Machine-learning estimates, not calculations

Within estimated r²SCAN+rVV10, hexagonal WN(0001)/orthorhombic SrH₂(100) (remark: this method failed a lab check: work of separation) is found to have a work per unit area to separate the interface into two free surfaces of 2.43 J/m^2.

cubic Fe(110)/hexagonal Nb₂AlC(0001) was studied in estimated r²SCAN+rVV10, where its work per unit area to separate the interface into two free surfaces equals 5.18 J/m^2.

cubic BeTe(100)/cubic ZnGa₂O₄(110) was studied in estimated r²SCAN+rVV10, where its work per unit area to separate the interface into two free surfaces equals 1.78 J/m^2.

Within estimated r²SCAN+rVV10, cubic Nb₃Te(110)/cubic Ca₂Nb₂O₇(110) (remark: this method failed a lab check: work of separation) is found to have a work per unit area to separate the interface into two free surfaces of 2.23 J/m^2.